Approximate values from a learned model for materials that may not exist:

We ran ML-DFT-r2SCAN on cubic BeIrH$_3$ (Pm$\bar{3}$m) and found that its plasma frequency is 6.5 eV.

When the (112) surface of orthorhombic YFe$_6$In$_6$ (Immm) is calculated with ML-DFT-r2SCAN, the work function is 4.1 eV.

When rhombohedral Mn$_3$VPo$_8$ (R$\bar{3}$m) is calculated with ML-r2SCAN+rVV10, the bulk modulus is 31 GPa.

When one gallium and one bismuth atom with their lattice sites swapped in orthorhombic BiGaTe$_3$ (Ama2) (charge: 0) is calculated with ML-r2SCAN+rVV10, the energy to exchange two nearby atoms is 0.8 eV.